Surrogate-model predictions

Crystal; Space group; Case; Theory; Remark; Result
monoclinic ZrO2; P21/c; Ba on Zr's site next to interstitial Cr; estimated HSE06; shallow levels aren't counted; E_c − ε(3+/1+) 4.34 eV
gallium nitride (GaN); -; F_{N}-K_{i} associate; estimated HSE06; shallow levels aren't counted; E_c − ε(3+/1+) 1.21 eV
HfSiO4; I41/amd; La on Hf's site next to Y on Hf's site; surrogate HSE06; shallow levels aren't counted; E_c − ε(0/1-) 6.61 eV
bixbyite scandia; -; Cu_{Sc}-Ta_{Sc} associate; ML-estimated HSE06; shallow levels aren't counted; E_c − ε(1-/2-) 0.52 eV